# Values estimated by a neural network for known or invented materials

With ML-HSE06, we obtain for K₃As [#194] a reflectance below the gap of 0.17.
Calculations on Ca₂CrNbO₆ [#36] with ML-HSE06 yield a reflectance below the gap of 0.12.
With ML-r2SCAN, we obtain for KLaFe(CN)₆ [#163] a reflectance below the gap of 0.07.
Calculations on V₂In₈GeRu₂O₂₃ [#8] with ML-HSE06 yield a reflectance below the gap of 0.13.
Calculations on Cd4Sb2Te [I-42d] with ML-HSE06 yield a reflectance below the gap of 0.30.
With ML-r2SCAN, we obtain for GeTcO₄ [#109] a reflectance below the gap of 0.20.
With ML-HSE06, we obtain for Cu5AsPO10 [P21/c] a reflectance below the gap of 0.11.
With ML-r2SCAN, we obtain for Er(SeO₃)F [#14] a reflectance below the gap of 0.09.
With ML-HSE06, we obtain for SrLaON [#160] a reflectance below the gap of 0.15.
Calculations on Li₂SnO₂ [#19] with ML-HSE06 yield a reflectance below the gap of 0.12.
With ML-r²SCAN+U and HSE06, we obtain for Zn₂MgFeGe₄O₁₂ [#5] a reflectance below the gap of 0.09.
With ML-r²SCAN and r²SCAN+rVV10, we obtain for MgAl₂Te₂O₂ [#166] a reflectance below the gap of 0.16.
With ML-r²SCAN+U and HSE06, we obtain for Sr₃CrTi₂O₉ [#12] a reflectance below the gap of 0.16.
Calculations on Li₂MgGeSe₃S [#8] with ML-HSE06 yield a reflectance below the gap of 0.13.
With ML-r²SCAN+U and PBEsol+U, we obtain for BCu₃Fe₄O₁₂ [#204] a reflectance below the gap of 0.32.
With ML-r²SCAN and r²SCAN+rVV10, we obtain for Rb₃ZnCl₅ [#140] a reflectance below the gap of 0.053.
Calculations on K2ZnI4 [Pnma] with ML-HSE06 yield a reflectance below the gap of 0.08.
With ML-r²SCAN and PBEsol+U, we obtain for Ba₂Ag₂FeO₂Se₂ [#139] a reflectance below the gap of 0.23.
With ML-HSE06, we obtain for MgWO₄ [#60] a reflectance below the gap of 0.11.
With ML-HSE06, we obtain for Mg₂Ga₂Te₂Se₃ [#164] a reflectance below the gap of 0.20.
With ML-HSE06, we obtain for Rh2Ge3S3 [R-3] a reflectance below the gap of 0.31.
Calculations on PbThO₄ [#88] with ML-r2SCAN yield a reflectance below the gap of 0.16.
With ML-r2SCAN, we obtain for Zr₂Ti₄Si₃Ag₆S₂₁ [#36] a reflectance below the gap of 0.23.
Calculations on Co₂SiO₅ [#58] with ML-HSE06 yield a reflectance below the gap of 0.12.